(010)-oriented monoclinic B3 Ba5 N7 Sb1 Ta1 surface (space group #8) | ML-r2SCAN+rVV10 | ionization energy 2.5 eV
(101̄)-oriented monoclinic magnesium cadmium sulfide Mg₅CdS₆ surface (space group #12) | ML-r2SCAN+rVV10 | ionization energy 5.6 eV
(111)-oriented cubic strontium copper chloride SrCu₃Cl₈ surface (space group #221) | ML-r²SCAN | ionization energy 7.0 eV
BaGeTeO6 (space group P-31c), (11-22) surface | ML-r²SCAN | ionization energy 6.5 eV
alumotantite (AlTaO₄), (001) facet | ML-r²SCAN | ionization energy 8.1 eV
(101̄)-oriented monoclinic nickel titanium tin sulfide NiTiSnS₃ surface (space group #11) | ML-r²SCAN | ionization energy 4.5 eV
(101)-oriented orthorhombic Al1 B1 Cu1 O4 surface (space group #62) | ML-r²SCAN | ionization energy 6.0 eV
(111)-oriented cubic sodium lithium antimonide NaLi₂Sb surface (space group #225) | ML-r2SCAN+rVV10 | ionization energy 2.7 eV
NdScO3 (space group Pnma), (121) surface | ML-r2SCAN+rVV10 (remark: 4f levels left out) | ionization energy 6.3 eV
(101)-oriented monoclinic Al1 Li5 O12 S4 Te2 surface (space group #5) | ML-r²SCAN | ionization energy 6.0 eV
CaAs2O6 (space group P63/mcm), (10-12) surface | ML-r²SCAN | ionization energy 7.3 eV
(100)-oriented triclinic S5 Se2 Te1 Zn8 surface (space group #1) | ML-r²SCAN | ionization energy 6.1 eV
Mg2ScO3Cl (space group P-421m), (001) surface | ML-r2SCAN+rVV10 | ionization energy 7.3 eV
(010)-oriented orthorhombic scandium indium fluoride ScInF₄ surface (space group #63) | ML-r²SCAN | ionization energy 5.5 eV
Zn3Ga3SnRhSe10 (space group P-1), (110) surface | ML-r²SCAN | ionization energy 5.4 eV
(111)-oriented tetragonal rubidium zinc arsenide RbZnAs surface (space group #129) | ML-r2SCAN+rVV10 | ionization energy 2.8 eV
GdBi5Ge6Te15 (space group P31m), (10-10) surface | ML-r2SCAN+rVV10 | ionization energy 5.0 eV
(100)-oriented triclinic Au3 Ce2 Mn6 S9 Y1 surface (space group #2) | ML-r2SCAN+rVV10 | ionization energy 4.6 eV
Hg2P3Cl (space group Pnna), (103) surface | ML-r2SCAN+D4 | ionization energy 5.7 eV
NaPrSnSe3 (space group C2), (20-1) surface | ML-r2SCAN+rVV10 (remark: 4f levels left out) | ionization energy 4.6 eV
(112̄)-oriented triclinic Au4 Sb2 Se6 V3 surface (space group #1) | ML-r2SCAN+rVV10 | ionization energy 5.1 eV
(100)-oriented orthorhombic scandium molybdenum nitride ScMoN₃ surface (space group #33) | ML-r²SCAN | ionization energy 5.9 eV
RbPbI5 (space group C2/m), (40-1) surface | ML-r²SCAN | ionization energy 6.3 eV
(001)-oriented orthorhombic H1 I1 S1 Sr1 surface (space group #62) | ML-r2SCAN+rVV10 | ionization energy 6.4 eV